A fitted model's guesses for real and hypothetical materials (not first-principles results):

1. Ti<sub>4</sub>ON (I4<sub>1</sub>md), (110) facet: ML-r²SCAN surface energy 2.43 J/m²
2. Li<sub>6</sub>Ge<sub>4</sub>Se<sub>9</sub>S (C2), (001) facet: ML-r²SCAN+rVV10 surface energy 0.43 J/m²
3. InCo4Sb2 (P42/mnm), (221) surface: ML-r²SCAN surface energy 0.84 J/m²
4. Tm<sub>10</sub>CoTc<sub>3</sub>P<sub>2</sub>Pb<sub>6</sub> (P6<sub>3</sub>/mcm), (11-22) facet: ML-GGA-PBEsol surface energy 1.22 J/m²
5. Na<sub>2</sub>MgSc<sub>2</sub>Se<sub>5</sub> (P3m1), (01-13) facet: ML-r²SCAN surface energy 0.51 J/m²
6. Li<sub>3</sub>Rh<sub>2</sub> (P6<sub>3</sub>/mmc), (10-10) facet: ML-r²SCAN surface energy 0.94 J/m²
7. TlCuS<sub>2</sub> (Pnnm), (100) facet: ML-r²SCAN surface energy 0.24 J/m²
8. ThSi (Cmcm), (041) surface: ML-r²SCAN+rVV10 surface energy 1.43 J/m²